Properties predicted by machine learning for known or invented materials:

Within ML-r2SCAN+rVV10, Si10H16ClN2S4F in No. 2 is found to have a CBM effective mass of 2.44 mₑ. Within ML-HSE06 + SOC, the In0.5625Al0.4375Sb/Al0.9375Ga0.0625As0.8125Sb0.1875 heterojunction on GaSb(110) (remark: this method failed a lab check) is found to have a CBO (Al0.9375Ga0.0625As0.8125Sb0.1875 − In0.5625Al0.4375Sb) of -0.32 eV.